Machine-learning estimates, not calculations

The sulfur–magnesium complex (S_F–Mg_Ca) in fluorite calcium fluoride was studied in ML-HSE06 hybrid DFT (remark: shallow levels aren't counted), where its (-1/0) defect level above the top of the valence band equals 4.52 eV.
Within ML-HSE06 hybrid DFT, the lithium–calcium complex (Li_Zn–Ca_Zn) in InGaZnO4 (IGZO) (P2/m) (ordered alloy structure) (remark: shallow levels aren't counted) is found to have a (0/+1) defect level above the top of the valence band of 0.31 eV.
Within ML-estimated HSE06 hybrid DFT, the selenium–lutetium complex (Se_O–Lu_In) in bixbyite indium oxide (remark: shallow levels aren't counted) is found to have a (0/+2) defect level above the top of the valence band of 1.42 eV.
The vacancy–tellurium complex (v_O–Te_O) in theta-alumina was studied in ML-estimated HSE06 hybrid DFT (remark: shallow levels aren't counted), where its (-1/0) defect level above the top of the valence band equals 6.36 eV.